{"compound": "a-Al2Ti2O7/Ge7Sn gate stack", "method": "ML-r2SCAN with hybrid band edges", "remark": "a learned potential made the glass; this method failed a lab check", "electron barrier from Ge7Sn into Al2Ti2O7 [eV]": 2.0}
{"compound": "SiS2", "space_group": "P21, #4", "system": "gallium dopant on a silicon site, in the growth environment that most promotes this defect", "method": "ML-r2SCAN+rVV10 with HSE06 band edges", "remark": "further charges may be stable", "defect formation energy with EF halfway between the VBM and CBM [eV]": 0.3}
{"compound": "Ti15IrO32", "space_group": "C2, #5", "system": "niobium dopant on a titanium site", "method": "ML-DD-RSH-CAM", "remark": "further charges may be stable", "charge-state transition level (+1/0) referenced to the VBM [eV]": 2.6}
{"compound": "TbCuAs2", "space_group": "P4/nmm, #129", "method": "ML-HSE06 hybrid DFT", "remark": "4f levels left out", "estimated electronic band gap [eV]": 0.0}